Values estimated by a neural network for real and hypothetical materials (not calculations)

Calculations on RuRh3P3 [Pnma] with ML-DFT-r2SCAN yield a formation energy per atom of -0.69 eV/atom.

With ML-HSE06 on a learned potential's paths, we obtain for Pd_{i} migration in Pd2Ti3O8 [No. 12] (ion charge: 2, path: the easiest) an E_m of 0.60 eV.

Calculations on the HfAuZn2(111) surface [No. 216] with ML-DFT-r2SCAN yield a work function of 4.54 eV.

Calculations on TaSeN [No. 14] with ML-DFT-r2SCAN yield an elastic shear modulus of 62 GPa.